MgCl1.96Br0.04? ML-estimated melting point is 980 K.
RT ML-estimated melting point T_m of orthorhombic cesium strontium chloride (Pnma, #62): 1200 K
The ML-estimated melting point characteristic of Li2ZnSiSe4 is 1104 K.
Typical value at room temperature, ML-estimated melting point T_m of Li8SiSe6: 1100 K
BaNaTiSbS5 / ML-estimated point of fusion / 1378 K
Sb1.84Bi0.16S3, ML-estimated melting point: 865 K (RT)
The ML-estimated melting temperature of Sm0.04Ho0.96S0.99O0.006 is of order 2490 kelvin.